Estimated by a model fitted to DFT

3C-SiC (F-43m), Mg on C's site next to interstitial vanadium (V, which isn't a vacancy) by ML-predicted HSE06 (remark: shallow levels aren't counted) => transition level above valence band (+3/+2) 0.09 eV